Rough figures, taken from calculations and perturbed at random

Si vacancy in 4H-SiC (P63mc) was studied in approximate HSE06 (remark: v_Si can rearrange into a lower defect), where its trap depth Ec − Et (-2/-3) equals 0.48 eV.